Output of a DFT surrogate for real and hypothetical materials (not simulated directly).

[ML-r2SCAN+rVV10] P-6m2 WN(10-10) on Fm-3m LaSe(100) (remark: this method failed a lab check): work of separation W_sep = 1.83 J m-2
[ML-r2SCAN+rVV10] Au(111) (Fm-3m)/PtGe(001) (Pnma) interface (remark: this method failed a lab check): work of separation W_sep = 2.01 J m-2
[ML-r2SCAN+rVV10] ScSi(001) (Cmcm)/IrO2(100) (P42/mnm) interface (remark: this method failed a lab check): work of separation W_sep = 4.35 J m-2
[ML-r2SCAN+rVV10] BP(110) (F-43m)/YScO3(001) (Pnma) interface (remark: this method failed a lab check): work of separation W_sep = 2.47 J m-2